Pb1 Se8 Sn3(0 1 0) surface (Immm, orthorhombic) by ML-DFT (r2SCAN) -> ionisation energy 5.96 eV
tin gallium indium zinc oxide glass (Ga/(Sn+Ga+In+Zn) = 0.28, In/(Sn+Ga+In+Zn) = 0.11, Zn/(Sn+Ga+In+Zn) = 0.11) by ML-DFT (r2SCAN) (remark: a learned potential made the glass) -> ε_s 14.1